Surrogate-model predictions for known or invented materials

When Rb2MnSi2Se5 (space group C2/c) is calculated with ML-r2SCAN+rVV10, the shear elastic modulus is 11.2 GPa. When tricalcium aluminate (space group I4/mmm) is calculated with ML-DFT (PBEsol), the shear elastic modulus is 75 GPa. When aluminum metaborate (space group R3) is calculated with ML-r2SCAN meta-GGA, the shear elastic modulus is 132 GPa. When Ti(VO3)4 (space group P21/c) is calculated with ML-r2SCAN+rVV10, the shear elastic modulus is 31.3 GPa. We ran ML-r2SCAN meta-GGA on LaScPt2Si2 (space group P-3m1) and found that its shear elastic modulus is 63 GPa. We ran ML-r2SCAN meta-GGA on Ni₁₇O₁₈ (space group R3̄m) and found that its shear elastic modulus is 97 GPa. When Mg₂InO₂(BO₃) (space group P1̄) is calculated with ML-r2SCAN+rVV10, the shear elastic modulus is 73 GPa. When Pr₂Co₃Ge₅ (space group Ibam) is calculated with ML-r2SCAN meta-GGA, the shear elastic modulus is 62 GPa. We ran ML-r2SCAN meta-GGA on Na3Li3Ta8CuO24 (space group P-1) and found that its shear elastic modulus is 73 GPa. When Na₁₄Cd₃Nb₄O₂₀ (space group P1) is calculated with ML-r2SCAN meta-GGA, the shear elastic modulus is 41.7 GPa. We ran ML-r2SCAN meta-GGA on Zr2AlGe (space group Amm2) and found that its shear elastic modulus is 78 GPa. When Ni₄GeSi₃ (space group Pm) is calculated with ML-r2SCAN meta-GGA, the shear elastic modulus is 85 GPa.